Machine-learning estimates for real and hypothetical materials (not simulated directly)

ML-r2SCAN+rVV10 with HSE06 band edges run on film of Co2MnAl(110) (Fm-3m) on HfZrO4(101) (P-1) [baddeleyite (-101)] (remark: this method failed a lab check) finished: electron barrier = 1.73 eV
ML-r2SCAN+rVV10 with HSE06 band edges run on Fm-3m TiC(100) on C2/c CaGa4O7(110) (remark: this method failed a lab check) finished: electron barrier = 1.22 eV
ML-r2SCAN+rVV10 with HSE06 band edges run on film of TiSe2(0001) (P-3m1) on La2SiO5(010) (P2_1/c) (remark: this method failed a lab check) finished: electron barrier = 4.55 eV
ML-r2SCAN+rVV10 with HSE06 band edges run on film of Ru(10-10) (P6_3/mmc) on PbSe(100) (Fm-3m) (remark: this method failed a lab check) finished: electron barrier = -0.13 eV
ML-r2SCAN+rVV10 with HSE06 band edges run on Pnma Co2Si(001) on I-42d CuGaTe2(110) (remark: this method failed a lab check) finished: electron barrier = 0.64 eV
ML-r2SCAN+rVV10 with HSE06 band edges run on film of Ta5B6(010) (Cmmm) on CsBr(110) (Pm-3m) (remark: this method failed a lab check) finished: electron barrier = 2.01 eV
ML-r2SCAN+rVV10 with HSE06 band edges run on film of ThIr5(10-10) (P6/mmm) on Cs2SnCl6(100) (Fm-3m) (remark: this method failed a lab check) finished: electron barrier = 0.52 eV
ML-r2SCAN+rVV10 with HSE06 band edges run on film of YZn(100) (Pm-3m) on YF3(010) (Pnma) (remark: this method failed a lab check) finished: electron barrier = 2.48 eV
ML-r2SCAN+rVV10 with HSE06 band edges run on film of V2AlC(0001) (P6_3/mmc) on NaCl(100) (Fm-3m), coincidence cell 2 (remark: this method failed a lab check) finished: electron barrier = 1.21 eV
ML-r2SCAN+rVV10 with HSE06 band edges run on film of ScPt(110) (Pm-3m) on GaN(11-20) (P6_3mc) (remark: this method failed a lab check) finished: electron barrier = 1.12 eV
ML-r2SCAN+rVV10 with HSE06 band edges run on Fm-3m Ca(111) on I-42d CuGaTe2(110) (remark: this method failed a lab check) finished: electron barrier = 0.44 eV
ML-r2SCAN+rVV10 with HSE06 band edges run on film of YPt2(100) (Fd-3m) on LaOF(001) (P4/nmm) (remark: this method failed a lab check) finished: electron barrier = 2.91 eV
ML-r2SCAN+rVV10 with HSE06 band edges run on film of Ag(100) (Fm-3m) on LiBr(100) (Fm-3m) (remark: this method failed a lab check) finished: electron barrier = 2.81 eV
ML-r2SCAN+rVV10 with HSE06 band edges run on film of ScAl3(111) (Pm-3m) on Rb2O(111) (Fm-3m) (remark: this method failed a lab check) finished: electron barrier = 2.08 eV
ML-r2SCAN+rVV10 with HSE06 band edges run on Cmcm Fe3Al2Si4(010) on I-42d ZnSiAs2(110) (remark: this method failed a lab check) finished: electron barrier = 1.14 eV
ML-r2SCAN+rVV10 with HSE06 band edges run on film of Hf2S(0001) (P6_3/mmc) on SnF3(100) (Fm-3m) (remark: this method failed a lab check) finished: electron barrier = 0.91 eV
ML-r2SCAN+rVV10 with HSE06 band edges run on film of Ti2InN(10-10) (P6_3/mmc) on K2Pt(111) (Fm-3m) (remark: this method failed a lab check) finished: electron barrier = 0.21 eV
ML-r2SCAN+rVV10 with HSE06 band edges run on film of CoPt(100) (P4/mmm) on SnSe(010) (Cmcm) (remark: this method failed a lab check) finished: electron barrier = 0.02 eV
ML-r2SCAN+rVV10 with HSE06 band edges run on film of LiPd(10-10) (P-6m2) on BeTe(110) (F-43m) (remark: this method failed a lab check) finished: electron barrier = 1.44 eV
ML-r2SCAN+rVV10 with HSE06 band edges run on film of PtSi(100) (Pnma) on AcBr3(10-11) (P6_3/m) (remark: this method failed a lab check) finished: electron barrier = 2.17 eV
ML-r2SCAN+rVV10 with HSE06 band edges run on film of MnAs(10-10) (P6_3/mmc) on BaHCl(001) (P4/nmm) (remark: this method failed a lab check) finished: electron barrier = 2.68 eV
ML-r2SCAN+rVV10 with HSE06 band edges run on Pnma PtSi(100) on R-3m SrZrN2(10-14) (remark: this method failed a lab check) finished: electron barrier = -0.17 eV
ML-r2SCAN+rVV10 with HSE06 band edges run on film of Au(110) (Fm-3m) on SrS(100) (Fm-3m) (remark: this method failed a lab check) finished: electron barrier = 1.33 eV
ML-r2SCAN+rVV10 with HSE06 band edges run on film of FeAl6(100) (Cmcm) on Cu2HgGeS4(110) (I-42m) (remark: this method failed a lab check) finished: electron barrier = 0.28 eV